Predictions of a model fitted to DFT for known or invented materials (not calculations):

| crystal | symmetry | functional | remark | top optical phonon [cm-1] |
|---|---|---|---|---|
| Ni7Mo4O19 | C2/m | ML-r2SCANh | without LO-TO splitting | 952 |
| orthorhombic Sr8O7(O2) | Immm | ML-r2SCANh | without LO-TO splitting | 554 |
| tetragonal Ba2GaSbO6 | I4/m | ML-r2SCANh | without LO-TO splitting | 743 |
| K2SnTiS4 | R3 | ML-r2SCAN+rVV10 | without LO-TO splitting | 413 |
| triclinic GdSc15O24 | P1 | ML-DFT (r2SCAN) | without LO-TO splitting | 676 |
| Pb2As3O6Br | P21/m | ML-DFT (r2SCAN) | without LO-TO splitting | 786 |
| LiTl2YBr6 | P21/c | ML-r2SCAN+rVV10 | without LO-TO splitting | 246 |
| triclinic Sr2Li2HfTiSe7 | P-1 | ML-DFT (r2SCAN) | without LO-TO splitting | 334 |
| monoclinic Sc3Se2S2 | C2/m | ML-DFT (r2SCAN) | without LO-TO splitting | 321 |
| triclinic C2H3KN8O2 | P-1 | ML-r2SCAN+rVV10 | without LO-TO splitting | 3300 |
| hexagonal Y2CSb | P6_3/mmc | ML-DFT (r2SCAN) | without LO-TO splitting | 477 |
| rhombohedral SrGa2Sb2O7 | R32 | ML-DFT (r2SCAN) | without LO-TO splitting | 888 |
| Ba4Ir3O10 | Cmce | ML-DFT (r2SCAN) | without LO-TO splitting | 712 |
| CaGaO2Br | C2/m | ML-r2SCANh | without LO-TO splitting | 701 |
| rhombohedral Rb3H6TeO6Cl3 | R-3c | ML-DFT (r2SCAN) | without LO-TO splitting | 3576 |
| tetragonal CaGdSb | I4/mmm | ML-DFT (r2SCAN) | without LO-TO splitting | 191 |
| orthorhombic CuScSiS4 | Pmn2_1 | ML-r2SCAN+rVV10 | without LO-TO splitting | 552 |
| rhombohedral YAlCo2B4O12 | R-3 | ML-r2SCAN+U | without LO-TO splitting | 1322 |
| Tl2SiF6 | Fm-3m | ML-DFT (r2SCAN) | without LO-TO splitting | 713 |
| hexagonal V3AlC2 | P6_3/mmc | ML-DFT (r2SCAN) | without LO-TO splitting | 720 |
| triclinic Li5Ta6Al2Sn4H6Ir7 | P-1 | ML-DFT (r2SCAN) | without LO-TO splitting | 1412 |
| rhombohedral Sc3GaS6 | R-3 | ML-DFT (r2SCAN) | without LO-TO splitting | 372 |
| tetragonal CuMnTeO6 | P4_2nm | ML-r2SCAN+U | without LO-TO splitting | 718 |
| monoclinic Ag2NiSnF8 | P2/m | ML-r2SCAN+U | without LO-TO splitting | 555 |